Estimates from a network trained on simulations for known or invented materials (not first-principles results)

- Zn3Te2Se [P63mc], interstitial Zn (Zn_i): ML-HSE06 (remark: further charges may be stable) (+/0) defect level above the top of the valence band 1.2 eV
- ZnBe3Se4 [I-42m], P dopant on a Se site (P_Se): an ML model of the study of a defect (r²SCAN, against HSE06's band edges, with one trapped carrier's self-interaction removed) (remark: further charges may be stable) formation energy of the defect with the Fermi level at mid-gap, under growth conditions that favour it 0.3 eV
- Ta2BS [P63/mmc]: ML-r2SCAN formation enthalpy -0.9 eV per atom
- Sr2RhTaO6 [I4/m], Rh-on-Sr antisite defect (Rh_Sr): ML-HSE06 (remark: further charges may be stable) (+/0) defect level above the top of the valence band 0.9 eV
- KTa0.5Nb0.5O3/PbZr0.5Ti0.5O3 on LaAl0.5Ga0.5O3(001): an ML model of a dielectric-dependent hybrid + SOC (remark: this method failed a lab check) VBM of KTa0.5Nb0.5O3 relative to PbZr0.5Ti0.5O3 -1.2 eV
- amorphous Al41Si33Fe26 oxide: ML-r²SCAN with HSE06's shift (remark: a learned potential made the glass; this method failed a lab check) predicted Tauc band gap 4.4 eV
- S74Si26 glass: an ML model of a learned potential density 1.8 g cm⁻³
- Rh2Sn on BeTe(110): ML-r2SCAN interfacial energy γ 0.8 J m⁻²
- Se60Ge22Sb18 glass: ML-r²SCAN with HSE06's shift (remark: a learned potential made the glass; this method failed a lab check) predicted Tauc band gap 1.6 eV
- Fe3Si/H-terminated diamond(001) Schottky junction: ML-r²SCAN with HSE06 band edges (remark: this method failed a lab check) electron Schottky barrier 4.9 eV
- Ca2CuRuC6 [I4/m]: ML-r2SCAN rigidity modulus 39 GPa
- CuMoTeO6 [P-421m]: ML-r²SCAN+U K_0 71 GPa
- RbLiPu2S4 [Cmcm]: ML-r²SCAN and HSE06 ion-clamped dielectric constant 5.2
- Sr5Ta4O15 [P-3c1]: ML-r2SCAN formation enthalpy -3.3 eV per atom
- K2SnBr4·H2O [Pnma]: ML-r2SCAN static relative permittivity 12
- amorphous Bi54La46 oxide: ML-r²SCAN with HSE06's shift (remark: a learned potential made the glass; this method failed a lab check) predicted Tauc band gap 3.2 eV